Machine-learning estimates, not calculations

[surrogate r2SCAN+rVV10] LaYO3(001) [Pnma] covered by Pb(111) [Fm-3m] (remark: this method failed a lab check: work of separation): work of separation = 0.7 J/m²
[surrogate r2SCAN+rVV10] BiScO3(010) [Cc] covered by Ni3Se2(01-12) [R32] (remark: this method failed a lab check: work of separation): work of separation = 0.7 J/m²